Q: What does ML-r2SCAN meta-GGA give for YCo₃P₂ (201̄) (C2/m, #12)?
A: The work function is 3.1 eV.

Task: estimate the ML-DFT (PBEsol) result for CaAg₂Si₂ (100) (Pmma, #51).
Answer: work function 3.8 eV

Task: estimate the ML-r2SCAN meta-GGA result for Y₄InMg₃ (213̄0) (P6₃/mmc, #194).
Answer: work function 3.5 eV

Q: What does ML-r2SCAN meta-GGA give for Mg₃IrAg₂ (221) (Cmmm, #65)?
A: The work function is 4.1 eV.

Task: estimate the ML-r2SCAN meta-GGA result for In₁₆Mo₇Pd (0001) (P3̄m1, #164).
Answer: work function 4.2 eV

Task: estimate the ML-r2SCAN meta-GGA result for the (100) surface of Dy4Hf2Hg2Ir (P4/nmm).
Answer: work function 3.3 eV

Task: estimate the ML-r2SCAN meta-GGA result for Heusler Ru₂FeSi (311).
Answer: work function 4.4 eV

Q: What does ML-r2SCAN+rVV10 give for the (100) surface of ZnTaS5 (P21/m)?
A: The work function is 5.1 eV.